A fitted model's guesses for materials that may not exist

We ran ML-r2SCAN+rVV10 shifted to the HSE06 gap on AsSe2 (space group C2) and found that its efficiency of an ideal solar cell 0.5 μm thick by direct absorption is 21.0 %.

When K5TlCl6 (space group C2/m) is calculated with ML-r2SCAN + SOC, the conduction spin splitting coefficient α is 0.0000 eV Å.